Estimated by a model fitted to DFT

film of AgMg(110) on ruthenium diboride (110) by ML-r2SCAN+rVV10 (remark: this method has passed no lab check, and failed one on pairs that react) → ideal work of separation 2.7 J/m²
orthorhombic hafnium monosilicide (210) grown on silica(001) [P43212] by ML-r2SCAN+rVV10 (remark: this method failed a lab check: work of separation) → ideal work of separation 2.3 J/m²
cubic LaMg(110) grown on hexagonal Ti2GaC(0001) by ML-r2SCAN+rVV10 → ideal work of separation 2.7 J/m²
cubic trimolybdenum silicide (111) grown on δ-ZnCl2(110) by ML-r2SCAN+rVV10 (remark: this method failed a lab check: work of separation) → ideal work of separation 1.5 J/m²
cubic iron(110) grown on tetragonal terbium oxytelluride (103) by ML-r2SCAN+rVV10 (remark: this method failed a lab check: work of separation) → ideal work of separation 1.8 J/m²
Li(110) on TaSi2(10−11) (C40 structure) by ML-r2SCAN+rVV10 (remark: this method has passed no lab check, and failed one on pairs that react) → ideal work of separation 2 J/m²
anti-ThCr2Si2-type Gd2BiO2(101) grown on AlB2-type ThNi2(10-10) by ML-r2SCAN+rVV10 → ideal work of separation 2.2 J/m²
monoclinic molybdenum dioxide (10-1) grown on hexagonal hafnium(0001) by ML-r2SCAN+rVV10 → ideal work of separation 4.3 J/m²
β-TeO3(0001) grown on antifluorite potassium telluride (111) by ML-r2SCAN+rVV10 → ideal work of separation 1 J/m²
P41212 SiO2(100) on F-43m GaSb(110) by ML-r2SCAN+rVV10 → ideal work of separation 1.6 J/m²
orthorhombic platinum monogermanide (001) grown on triclinic CaGe2O5(100) by ML-r2SCAN+rVV10 (remark: this method failed a lab check: work of separation) → ideal work of separation 0.8 J/m²
orthorhombic rhodium(III) oxide (100) grown on tetragonal zinc thiogallate (100) by ML-r2SCAN+rVV10 → ideal work of separation 1.1 J/m²